At the ML-r²SCAN level, SnGaIn4 in P4/mmm shows a reflectivity at 450 nm of 89.1 %.

According to ML-r²SCAN+rVV10 with HSE06 band edges, interstitial Se in SeO in P21/m (in the growth that favours it most) (remark: further charges may be stable) has a defect formation energy at the valence band maximum (q = +2) of 0.64 eV.